Machine-learning estimates, not calculations

hexagonal NiSb(10-10)/hexagonal ZrB2(11-20) by ML-estimated r²SCAN+rVV10 => work of separation 2.1 J/m²
fcc Ag(100)/chalcopyrite CuBS2(110) by ML-estimated r²SCAN+rVV10 (remark: this method failed a lab check: work of separation) => work of separation 0.8 J/m²
Fd-3m TiW(100) [bcc (100)] on R-3m LaCuO2(01-12) by ML-estimated r²SCAN+rVV10 (remark: this method failed a lab check: work of separation) => work of separation 2.1 J/m²
tetragonal V8N(100)/hexagonal TaB2(10-12) by ML-estimated r²SCAN+rVV10 => work of separation 5.1 J/m²
α-Po(100)/trigonal BaMg2Sb2(10-11) by ML-estimated r²SCAN+rVV10 (remark: this method failed a lab check: work of separation) => work of separation 0.6 J/m²
rhombohedral GeSb2Te4(0001)/tetragonal CuGaS2(110) by ML-estimated r²SCAN+rVV10 => work of separation 0.3 J/m²
P4/mmm FePd(001) on Fd-3m LaPt2(110) by ML-estimated r²SCAN+rVV10 => work of separation 3.3 J/m²
tetragonal Mo2B(101)/zinc-blende AlSb(110) by ML-estimated r²SCAN+rVV10 (remark: this method failed a lab check: work of separation) => work of separation 2.6 J/m²
tetragonal MgF2(100)/trigonal TiS2(0001) by ML-estimated r²SCAN+rVV10 => work of separation 0.2 J/m²
P6/mmm TiB2(10-12) on P4/mmm TiAl(110) by ML-estimated r²SCAN+rVV10 => work of separation 3.9 J/m²
Pmn21 Ag3AsS4(010) on R-3m NaLuS2(0001) by ML-estimated r²SCAN+rVV10 => work of separation 0.4 J/m²
fcc Au(111)/rhombohedral NiS(11-20) by ML-estimated r²SCAN+rVV10 => work of separation 1.2 J/m²
Li(110)/AlF3(11−20) interface by ML-estimated r²SCAN+rVV10 (remark: this method failed a lab check: a work of adhesion's change between two substrates) => work of separation 1 J/m²
cubic K2Pt(110)/cubic SrZrO3(110) by ML-estimated r²SCAN+rVV10 => work of separation 1.2 J/m²
hexagonal ZrB2(10-11)/orthorhombic Ca2Ge(001) by ML-estimated r²SCAN+rVV10 (remark: this method failed a lab check: work of separation) => work of separation 1.7 J/m²
SiC(110) [F-43m]/rhombohedral Bi2Te3(0001) by ML-estimated r²SCAN+rVV10 => work of separation 0.5 J/m²
tetragonal Zr9S2(101)/rhombohedral RbTmS2(10-14) by ML-estimated r²SCAN+rVV10 (remark: this method failed a lab check: work of separation) => work of separation 1.6 J/m²
rock-salt MgO(100)/α-Li3N(10-10) by ML-estimated r²SCAN+rVV10 => work of separation 0.5 J/m²
hexagonal Sm(0001)/cubic Cs2GeF6(111) by ML-estimated r²SCAN+rVV10 (remark: this method failed a lab check: work of separation) => work of separation 0.4 J/m²
orthorhombic SrSn(111)/orthorhombic Sb2S3(101) by ML-estimated r²SCAN+rVV10 (remark: this method failed a lab check: work of separation) => work of separation 0.8 J/m²
bcc Cs(100)/cubic TaN(100) by ML-estimated r²SCAN+rVV10 => work of separation 0.4 J/m²
Fd-3m LaNi2(111) on Fm-3m Co2FeAl(111) by ML-estimated r²SCAN+rVV10 => work of separation 2.9 J/m²
orthorhombic Ni3B(010)/cubic TiC(100) by ML-estimated r²SCAN+rVV10 => work of separation 3.6 J/m²
cubic ScPt3(100)/cubic LaPt2(111) by ML-estimated r²SCAN+rVV10 => work of separation 3.8 J/m²
cubic MgTe2(100)/rhombohedral B(01-12) by ML-estimated r²SCAN+rVV10 => work of separation 2 J/m²
monoclinic Ni3Sn4(100)/rhombohedral NaYS2(0001) by ML-estimated r²SCAN+rVV10 (remark: this method failed a lab check: work of separation) => work of separation 1 J/m²
tetragonal InGaAs2(100) [zincblende (110)]/hexagonal K3Sb(0001) by ML-estimated r²SCAN+rVV10 => work of separation 0.5 J/m²
γ′-Cu3Al(100)/hexagonal AlB2(0001) by ML-estimated r²SCAN+rVV10 => work of separation 2.8 J/m²
P21 Te2O5(10-1) on R-3c FeBO3(0001) by ML-estimated r²SCAN+rVV10 => work of separation 1.2 J/m²
I4/mmm MoSi2(001) on P42/mnm ZnF2(100) by ML-estimated r²SCAN+rVV10 (remark: this method failed a lab check: work of separation) => work of separation 1.7 J/m²
orthorhombic Pd3S(001)/cubic CoSi2(111) by ML-estimated r²SCAN+rVV10 => work of separation 2.9 J/m²
Cu3Au(111)/quartz-structured GeO2(0001) interface by ML-estimated r²SCAN+rVV10 (remark: this method failed a lab check: a work of adhesion's change between two substrates) => work of separation 0.6 J/m²